Machine-learning estimates, not calculations

{"compound": "Fd-3m NdMg2(111) on Cmcm YGe3(001)", "method": "surrogate r2SCAN+rVV10", "work of separation W_sep [J/m²]": 2.16}
{"compound": "molybdenum diphosphide (111) [Cmc2₁] on platinum(100) [Fm3̄m]", "method": "surrogate r2SCAN+rVV10", "work of separation W_sep [J/m²]": 3.87}
{"compound": "AuSn(101̄0) [P6₃/mmc] on Co₂FeAl(111) [Fm3̄m]", "method": "surrogate r2SCAN+rVV10", "work of separation W_sep [J/m²]": 2.94}
{"compound": "hafnium(0001) deposited on ruthenium diboride-type osmium diboride (210)", "method": "surrogate r2SCAN+rVV10", "remark": "this method has passed no lab check, and failed one on pairs that react", "work of separation W_sep [J/m²]": 5.01}
{"compound": "hafnium oxide (001) [Pbca] on barium bromide (100) [Pnma]", "method": "surrogate r2SCAN+rVV10", "work of separation W_sep [J/m²]": 0.83}
{"compound": "P63/mmc Zn(10-10) on R-3m Bi(01-12)", "method": "surrogate r2SCAN+rVV10", "work of separation W_sep [J/m²]": 0.94}
{"compound": "lanthanum vanadate (010) [P2₁/c] on magnesium silicon arsenide (110) [I4̄2d]", "method": "surrogate r2SCAN+rVV10", "work of separation W_sep [J/m²]": 1.06}
{"compound": "cadmium silicon arsenide (110) [I4̄2d] on magnesium molybdate (110) [C2/m]", "method": "surrogate r2SCAN+rVV10", "work of separation W_sep [J/m²]": 0.38}
{"compound": "Nb₃Se₄(112̄0) [P6₃/m] on cadmium metaarsenate (101̄0) [P3̄1m]", "method": "surrogate r2SCAN+rVV10", "remark": "this method failed a lab check: work of separation", "work of separation W_sep [J/m²]": 1.46}
{"compound": "V₃B₂(201) [P4/mbm] on magnesium aluminate (110) [Fd3̄m]", "method": "surrogate r2SCAN+rVV10", "remark": "this method failed a lab check: work of separation", "work of separation W_sep [J/m²]": 2.29}
{"compound": "Fd-3m Bi2Ir2O7(110) on F-43m LiAlSi(110)", "method": "surrogate r2SCAN+rVV10", "remark": "this method failed a lab check: work of separation", "work of separation W_sep [J/m²]": 2.51}
{"compound": "gadolinium tantalate (111̄) [P2/c] on lithium zinc nitride (100) [F4̄3m]", "method": "surrogate r2SCAN+rVV10", "work of separation W_sep [J/m²]": 1.16}
{"compound": "scandium monogermanide (010) [Cmcm] on iron(100) [Im3̄m]", "method": "surrogate r2SCAN+rVV10", "work of separation W_sep [J/m²]": 3.06}
{"compound": "cerium(111) deposited on V-terminated cubic perovskite-type SrVO₃(001)", "method": "surrogate r2SCAN+rVV10", "remark": "this method has passed no lab check, and failed one on pairs that react", "work of separation W_sep [J/m²]": 3.01}
{"compound": "Immm Ti3B4(001) on R-3m RbTmO2(10-11)", "method": "surrogate r2SCAN+rVV10", "remark": "this method failed a lab check: work of separation", "work of separation W_sep [J/m²]": 1.19}
{"compound": "NdCd(111) [Pm3̄m] on germanium(100) [Fd3̄m]", "method": "surrogate r2SCAN+rVV10", "remark": "this method failed a lab check: work of separation", "work of separation W_sep [J/m²]": 2.51}
{"compound": "zirconium tritelluride (101̄) [P2₁/m] on barium oxide (100) [Fm3̄m]", "method": "surrogate r2SCAN+rVV10", "remark": "this method failed a lab check: work of separation", "work of separation W_sep [J/m²]": 0.6}
{"compound": "copper dialuminide (211) [I4/mcm] on thallium bismuth sulfide (101̄4) [R3̄m]", "method": "surrogate r2SCAN+rVV10", "remark": "this method failed a lab check: work of separation", "work of separation W_sep [J/m²]": 1.05}
{"compound": "molybdenum dioxide (010) [P2₁/c] on La₂Pd₂O₅(110) [P4₂/m]", "method": "surrogate r2SCAN+rVV10", "remark": "this method failed a lab check: work of separation", "work of separation W_sep [J/m²]": 1.52}
{"compound": "P-3m1 NiTe2(0001) on Fm-3m Ag(110)", "method": "surrogate r2SCAN+rVV10", "work of separation W_sep [J/m²]": 1.2}
{"compound": "platinum digermanide (010) [Pnnm] on magnesium silicide (110) [Fm3̄m]", "method": "surrogate r2SCAN+rVV10", "remark": "this method failed a lab check: work of separation", "work of separation W_sep [J/m²]": 1.71}
{"compound": "Cmcm Pd3Te2(010) on F-43m AlSb(100)", "method": "surrogate r2SCAN+rVV10", "remark": "this method failed a lab check: work of separation", "work of separation W_sep [J/m²]": 1.7}
{"compound": "Mo₃Ge(100) [Pm3̄n] on YbIn(100) [Pm3̄m]", "method": "surrogate r2SCAN+rVV10", "work of separation W_sep [J/m²]": 2.94}
{"compound": "tantalum oxynitride (100) [P2₁/c] on aluminum nitride (101̄0) [P6₃mc]", "method": "surrogate r2SCAN+rVV10", "work of separation W_sep [J/m²]": 2.13}
{"compound": "LaMg(100) [Pm3̄m] on arsenic telluride (100) [C2/m]", "method": "surrogate r2SCAN+rVV10", "remark": "this method failed a lab check: work of separation", "work of separation W_sep [J/m²]": 2.38}
{"compound": "thallium bromide (110) [Pm3̄m] on cadmium telluride (110) [F4̄3m]", "method": "surrogate r2SCAN+rVV10", "work of separation W_sep [J/m²]": 0.27}
{"compound": "NbAu₂(101̄0) [P6/mmm] on tantalum(100) [Im3̄m]", "method": "surrogate r2SCAN+rVV10", "work of separation W_sep [J/m²]": 4.6}
{"compound": "P6/mmm ZrB2(0001) on P21/c Pt5Se4(001)", "method": "surrogate r2SCAN+rVV10", "work of separation W_sep [J/m²]": 3.57}
{"compound": "aluminum(100) [Fm3̄m] on LuPd(100) [Pm3̄m]", "method": "surrogate r2SCAN+rVV10", "work of separation W_sep [J/m²]": 2.99}
{"compound": "indium(001) [I4/mmm] on Ca₃PN(100) [Pm3̄m]", "method": "surrogate r2SCAN+rVV10", "remark": "this method failed a lab check: work of separation", "work of separation W_sep [J/m²]": 1.15}
{"compound": "Fm-3m Pd(111) on Pbcn Rh2O3(001)", "method": "surrogate r2SCAN+rVV10", "remark": "this method failed a lab check: work of separation", "work of separation W_sep [J/m²]": 2.4}
{"compound": "zirconia(100) [Pca2₁] on bismuth vanadate (010) [C2/c]", "method": "surrogate r2SCAN+rVV10", "work of separation W_sep [J/m²]": 2.23}